Task: estimate the ML-DFT-r2SCAN result for a neutral Ni vacancy in LaNi4GeP2 (P4/nmm) (Ni-rich).
Answer: ΔE_f 0.58 eV

Q: What does ML-DFT-r2SCAN give for the neutral sulfur vacancy in tetragonal LiCdSiS (P-42₁m) (S-rich)?
A: The ΔE_f is 3.92 eV.